Surrogate-model predictions

[ML-r2SCAN+rVV10] tetragonal Ti4O5 (100) on top of orthorhombic PtGe2 (101): ideal work of separation = 2.32 J/m²
[ML-r2SCAN+rVV10] tetragonal Ba2CaWO6 (112) on top of tetragonal CuAlSe2 (101): ideal work of separation = 0.97 J/m²
[ML-r2SCAN+rVV10] P63/mmc Zr3Al3C5(0001) on Pm-3m Ti3AlN(100): ideal work of separation = 2.78 J/m²
[ML-r2SCAN+rVV10] pyrite-type PdSb2 (110) on top of cubic CoSi2 (111): ideal work of separation = 1.92 J/m²
[ML-r2SCAN+rVV10] Fd-3m Fe3O4(100) on P4/nmm CaHCl(001) (remark: this method failed a lab check: work of separation): ideal work of separation = 0.31 J/m²
[ML-r2SCAN+rVV10] hexagonal Ru (10-11) on top of orthorhombic ZrPtGe (001): ideal work of separation = 4.39 J/m²
[ML-r2SCAN+rVV10] tetragonal WSi2 (001) on top of cubic Ir3Ge7 (100): ideal work of separation = 2.53 J/m²
[ML-r2SCAN+rVV10] tetragonal PrSF (001) on top of cubic K2O (111): ideal work of separation = 0.38 J/m²